* Ga<sub>0.125</sub>In<sub>0.875</sub>As/InP heterojunction, pseudomorphic on InAs<sub>0.9375</sub>Sb<sub>0.0625</sub>(110): ML-HSE06 + SOC (remark: this method failed a lab check) valence band offset of the first layer with respect to the second layer 0.29 eV
* In0.125Ga0.875As0.75Sb0.25/AlAs0.8125Sb0.1875 on GaAs(110): ML-HSE06 + SOC (remark: this method failed a lab check) valence band offset of the first layer with respect to the second layer 0.63 eV
* Si0.8125Ge0.1875/Ge on Si0.03Ge0.97(001): ML-HSE06 + SOC (remark: this method failed a lab check) valence band offset of the first layer with respect to the second layer -0.44 eV
* GaP<sub>0.8125</sub>As<sub>0.1875</sub>/Al<sub>0.5625</sub>Ga<sub>0.4375</sub>As<sub>0.3125</sub>P<sub>0.6875</sub> heterojunction, pseudomorphic on GaAs(001): ML-HSE06 + SOC (remark: this method failed a lab check) valence band offset of the first layer with respect to the second layer 0.31 eV
* In0.5Ga0.5P/Al0.0625Ga0.9375As0.375Sb0.625 on In0.1875Al0.8125As(001): ML-HSE06 + SOC (remark: this method failed a lab check) valence band offset of the first layer with respect to the second layer -1.05 eV
* Al<sub>0.3125</sub>In<sub>0.6875</sub>P/AlSb heterojunction, pseudomorphic on InP(001): ML-HSE06 + SOC (remark: this method failed a lab check) valence band offset of the first layer with respect to the second layer -0.96 eV
* ZnO/Al0.375Ga0.625N on Al0.375Ga0.625N(10−10): ML-HSE06 + SOC (remark: this method failed a lab check) valence band offset of the first layer with respect to the second layer 0.39 eV
* Cd<sub>0.3125</sub>Zn<sub>0.6875</sub>Se/Mg<sub>0.4375</sub>Hg<sub>0.5625</sub>S heterojunction, pseudomorphic on InP(001): ML-HSE06 + SOC (remark: this method failed a lab check) valence band offset of the first layer with respect to the second layer 0.45 eV